A fitted model's guesses for materials that may not exist (not first-principles results)

## Li(110) on CuAlS$_2$(101)
ML-r²SCAN+rVV10 results
remark: this method failed a lab check
ideal work of separation: 1.44 J/m2

## Ir(110) on LuMg(100)
ML-r²SCAN+rVV10 results
remark: this method failed a lab check
ideal work of separation: 5.50 J/m2

## Fe$_3$Al$_2$Si$_3$(001) on SiO$_2$(101) [I-42d]
ML-r²SCAN+rVV10 results
remark: this method failed a lab check
ideal work of separation: 2.43 J/m2

## YScO$_3$(001) on MoO$_3$(100)
ML-r²SCAN+rVV10 results
remark: this method failed a lab check
ideal work of separation: 0.68 J/m2

## P-3m1 Ba3MgNb2O9(10-12) on Pm-3m SrTiO3(110)
ML-r²SCAN+rVV10 results
remark: this method failed a lab check
ideal work of separation: 1.98 J/m2

## PtP$_2$(110) on Au(110), coincidence cell 4
ML-r²SCAN+rVV10 results
remark: this method failed a lab check
ideal work of separation: 2.23 J/m2

## P63/mmc WB2(0001) on C2/m Al2O3(100)
ML-r²SCAN+rVV10 results
remark: this method failed a lab check
ideal work of separation: 1.14 J/m2

## P4/mmm NbIr(101) on P2/c ScTaO4(110)
ML-r²SCAN+rVV10 results
remark: this method failed a lab check
ideal work of separation: 1.94 J/m2

## I41md NbAs(001) on R-3m B6P(01-12)
ML-r²SCAN+rVV10 results
remark: this method failed a lab check
ideal work of separation: 4.07 J/m2

## cubic ZnS(100) on tetragonal ZrO$_2$(100)
ML-r²SCAN+rVV10 results
remark: this method failed a lab check
ideal work of separation: 1.14 J/m2

## B$_6$O(01-12) on HfB$_2$(11-20)
ML-r²SCAN+rVV10 results
remark: this method failed a lab check
ideal work of separation: 4.30 J/m2

## GdNbO$_4$(110) on CoSi(100)
ML-r²SCAN+rVV10 results
remark: this method failed a lab check
ideal work of separation: 1.37 J/m2

## Pnma Ir3Si4(100) on Pnma SrZnO2(001)
ML-r²SCAN+rVV10 results
remark: this method failed a lab check
ideal work of separation: 2.36 J/m2

## Pnnm CaBr2(100) on Ibam SiSe2(010)
ML-r²SCAN+rVV10 results
remark: this method failed a lab check
ideal work of separation: 0.12 J/m2

## Fm-3m TbN(100) on P42/n Zr3Si(110)
ML-r²SCAN+rVV10 results
remark: this method failed a lab check
ideal work of separation: 2.31 J/m2

## Fm-3m NaI(100) on P63/mmc LaSeF(10-12), fit 2
ML-r²SCAN+rVV10 results
remark: this method failed a lab check
ideal work of separation: 0.53 J/m2

## P6/mmm TaB2(0001) on Fm-3m SrS(100)
ML-r²SCAN+rVV10 results
remark: this method failed a lab check
ideal work of separation: 1.16 J/m2

## I4/mmm Mn3Ga(001) on P4/nmm BaHCl(001)
ML-r²SCAN+rVV10 results
remark: this method failed a lab check
ideal work of separation: 0.56 J/m2

## Fm-3m Ni(100) on Pm-3m YAg(110)
ML-r²SCAN+rVV10 results
remark: this method failed a lab check
ideal work of separation: 3.54 J/m2

## Ni$_2$B(101) on AlSb(100)
ML-r²SCAN+rVV10 results
remark: this method failed a lab check
ideal work of separation: 2.77 J/m2

## Ca$_3$GeO(001) on SiO$_2$(001) [I-42d]
ML-r²SCAN+rVV10 results
remark: this method failed a lab check
ideal work of separation: 2.63 J/m2

## CuAl(001) on MoN(10-10), coincidence cell 2
ML-r²SCAN+rVV10 results
remark: this method failed a lab check
ideal work of separation: 2.87 J/m2

## Fm-3m Co2MnGe(110) on P21/m Pt6Si5(001)
ML-r²SCAN+rVV10 results
remark: this method failed a lab check
ideal work of separation: 3.68 J/m2

## Sr$_2$NBr(10-14) on PtSi(011)
ML-r²SCAN+rVV10 results
remark: this method failed a lab check
ideal work of separation: 1.66 J/m2